Estimated by a model fitted to DFT

Q: What does ML-predicted r²SCAN+rVV10 give for an Im-3m W(110)/Pnma GdGaO3(100) junction (remark: this method failed a lab check: work of separation)?
A: The W_sep is 2.3 J/m2.

Task: estimate the ML-predicted r²SCAN+rVV10 result for an I4/mmm WSi2(110)/Pm-3m ScPd3(110) junction.
Answer: W_sep 3.91 J/m2

Q: What does ML-predicted r²SCAN+rVV10 give for a P42/mnm MoO2(001)/R-3m BaSiF6(10-10) junction (remark: this method failed a lab check: work of separation)?
A: The W_sep is 0.65 J/m2.

Q: What does ML-predicted r²SCAN+rVV10 give for a P63/mmc Cd(0001)/P2/c ScNbO4(010) junction (remark: this method failed a lab check: work of separation)?
A: The W_sep is 0.51 J/m2.

Q: What does ML-predicted r²SCAN+rVV10 give for an I4/mmm Sr2ZnN2(001)/P21/c Pb2O3(100) junction?
A: The W_sep is 1.03 J/m2.

Task: estimate the ML-predicted r²SCAN+rVV10 result for CuPd(110) on Si-ended CoSi(111) (FeSi structure) (remark: this method has passed no lab check, and failed one on pairs that react).
Answer: W_sep 3.55 J/m2

Task: estimate the ML-predicted r²SCAN+rVV10 result for a Pm-3m LiTl(100)/P63/mcm Ti5Si3(10-10) junction.
Answer: W_sep 2.25 J/m2

Task: estimate the ML-predicted r²SCAN+rVV10 result for a P63/mmc Tc(10-10)/I4/mmm ZrH2(101) junction.
Answer: W_sep 3.39 J/m2